Machine-learning estimates, not calculations

surrogate r2SCAN+rVV10 gives a film of V$_{3}$B$_{2}$(110) (P4/mbm) on ZnSb(010) (Pbca) (remark: this method failed a lab check: work of separation) a work of separation of 3.09 J/m². surrogate r2SCAN+rVV10 gives VN(110) covered by Co(0001) (remark: this method has passed no lab check, and failed one on pairs that react) a work of separation of 3.73 J/m². surrogate r2SCAN+rVV10 gives a film of Ti$_{2}$O$_{3}$(0001) (R$\bar{3}$c) on Ta$_{2}$Si(112) (I4/mcm) a work of separation of 3.31 J/m². surrogate r2SCAN+rVV10 gives a film of AcCl$_{3}$(10$\bar{1}$0) (P6$_{3}$/m) on RbLaSe$_{2}$(0001) (R$\bar{3}$m) a work of separation of 0.23 J/m². surrogate r2SCAN+rVV10 predicts that a film of Nb$_{3}$B$_{4}$(101) (Immm) on TaS$_{3}$(10$\bar{1}$) (P2$_{1}$/m) has a work of separation of 2.27 J/m². surrogate r2SCAN+rVV10 predicts that a film of BaCO$_{3}$(001) (Pnma) on SiC(111)A (F$\bar{4}$3m) has a work of separation of 1.46 J/m². surrogate r2SCAN+rVV10 gives R-3m KTbS2(0001) on R-3m Cs2O(0001) a work of separation of 0.46 J/m². surrogate r2SCAN+rVV10 gives a film of YGe$_{3}$(001) (Cmcm) on YGa$_{2}$(0001) (P6/mmm) a work of separation of 2.85 J/m². surrogate r2SCAN+rVV10 gives a film of NiMnSb(110) (F$\bar{4}$3m) on Cu(110) (Fm$\bar{3}$m) a work of separation of 2.48 J/m². surrogate r2SCAN+rVV10 predicts that a film of RbBr(100) (Fm$\bar{3}$m) on InGaO$_{3}$(10$\bar{1}$2) (P6$_{3}$/mmc) has a work of separation of 0.42 J/m². surrogate r2SCAN+rVV10 gives P63/mmc Nb2AlC(0001) on P43212 ZnP2(001) (remark: this method failed a lab check: work of separation) a work of separation of 2.48 J/m². surrogate r2SCAN+rVV10 gives Fd-3m YNi2(111) on P-3m1 Sb2Te(0001) a work of separation of 1.97 J/m². surrogate r2SCAN+rVV10 predicts that LaScO$_{3}$(010) covered by Na(110) (remark: this method failed a lab check: a work of adhesion's change between two substrates) has a work of separation of 1.08 J/m². surrogate r2SCAN+rVV10 predicts that a film of MoSi$_{2}$(110) (I4/mmm) on SnTe(111) (Fm$\bar{3}$m) (remark: this method failed a lab check: work of separation) has a work of separation of 1.16 J/m². surrogate r2SCAN+rVV10 predicts that a film of TiH$_{2}$(101) (I4/mmm) on Pb$_{2}$ZrTiO$_{6}$(100) (I4mm) [perovskite (110)] (remark: this method failed a lab check: work of separation) has a work of separation of 1.33 J/m². surrogate r2SCAN+rVV10 gives a film of Os(0001) (P6$_{3}$/mmc) on InP(111)B (F$\bar{4}$3m) (remark: this method failed a lab check: work of separation) a work of separation of 3.39 J/m².